ML-r²SCAN gives amorphous HfSiO4 with a NbTi overlayer (remark: a learned potential made the glass) a work of adhesion Wad for rigid separation of 2.79 J/m^2.

ML-r²SCAN predicts that RuSc on amorphous ZrO2 with 2 O/nm² between them (remark: a learned potential made the glass) has a work of adhesion Wad for rigid separation of 4.45 J/m^2.

ML-r²SCAN gives amorphous HfO2 with a SiTa overlayer (remark: a learned potential made the glass) a work of adhesion Wad for rigid separation of 1.78 J/m^2.

ML-r²SCAN gives amorphous Al2O3 with a crystalline Ru3Sc overlayer (remark: a learned potential made the glass) a work of adhesion Wad for rigid separation of 3.40 J/m^2.

ML-r²SCAN gives amorphous HfO2 with a crystalline AuRu overlayer, with 7 interfacial O atoms per nm² (remark: a learned potential made the glass) a work of adhesion Wad for rigid separation of 2.19 J/m^2.

ML-r²SCAN gives amorphous SiO2 with a Mo3Pt overlayer (remark: a learned potential made the glass) a work of adhesion Wad for rigid separation of 1.34 J/m^2.

ML-r²SCAN predicts that amorphous ZrO2 with a Bi3Zr overlayer, with 4.5 interfacial O atoms per nm² (remark: a learned potential made the glass) has a work of adhesion Wad for rigid separation of 3.17 J/m^2.

ML-r²SCAN gives amorphous HfO2 with a crystalline Tc overlayer (remark: a learned potential made the glass) a work of adhesion Wad for rigid separation of 2.20 J/m^2.

ML-r²SCAN gives amorphous SiO2 with a crystalline TaVN2 overlayer (remark: a learned potential made the glass) a work of adhesion Wad for rigid separation of 1.15 J/m^2.

ML-r²SCAN predicts that amorphous ZrO2 with a V3Be overlayer, with 7 interfacial O atoms per nm² (remark: a learned potential made the glass) has a work of adhesion Wad for rigid separation of 3.14 J/m^2.

ML-r²SCAN predicts that Os3Hf on amorphous Al2O3 (remark: a learned potential made the glass) has a work of adhesion Wad for rigid separation of 2.79 J/m^2.

ML-r²SCAN gives amorphous HfSiO4 with a Ru3Fe overlayer (remark: a learned potential made the glass) a work of adhesion Wad for rigid separation of 1.13 J/m^2.